Estimates, from a fitted model

compound | ML-estimated static relative permittivity
MgZr(SiO3)3 [P-6c2, hexagonal]: 7.1
LiScS8Se2: 10
Nd2MgSnO6: 18
ZrSi3NiO9: 7.6
Zn2Cu3I2O4 [I4/mmm, tetragonal]: 9
Ca4YTb3O10 (calcium yttrium terbium oxide): 19
Ca3SiBr2O4: 8
K2BaO2 (potassium barium oxide): 17
ZnPbO3 (zinc lead oxide): 18
LiCaVSe4 (lithium calcium vanadium selenide): 13
Mg3V2Se8 (magnesium vanadium selenide): 11
Na6GeO4(SO4) [I41/amd]: 7.0
Ca3Y2O5Se: 15
Ca5Ta2.6Nb1.4O15 (calcium tantalum niobium oxide): 34
PbTi0.61Sn0.39O3 (lead titanium tin oxide): 679
GeCe0.9Ti0.1O3 [P4mm]: 15
BaCe0.7Nd0.2Ga0.02Bi0.08O2.85 [Pnma, orthorhombic]: 26
Ba1.4Cu0.6ZnGe2O7: 9
SrTaO2P: 42
SiAg6SeO8: 10